Compound	Symmetry	Method	Remark	Result
Rb3NdNb2O8	C2/m	ML-DFT (r2SCAN)	4f levels left out	predicted direct gap Eg,dir with spin-orbit coupling included 4.90 eV
CrGaTe2	R-3m	ML-hybrid DFT (HSE06)	-	predicted band-gap energy (incl. SOC) 0.03 eV